Machine-learning estimates for materials that may not exist.

InGeO3 (space group No. 162), interstitial hydrogen by ML-DFT-HSE06 (remark: further charges may be stable) -> (+1/0) defect level above the top of the valence band 2.79 eV